Estimated by a model fitted to DFT

Task: estimate the ML-HSE06 result for the F_i-Mn_i pair in monoclinic HfO2 (space group P21/c) (remark: shallow levels aren't counted).
Answer: +1/0 thermodynamic level (from VBM) 2.99 eV

Task: estimate the ML-HSE06 result for a S_C substitution next to an O atom at an interstitial site in 3C-SiC (remark: shallow levels aren't counted).
Answer: +2/0 level, VBM-referenced 2.11 eV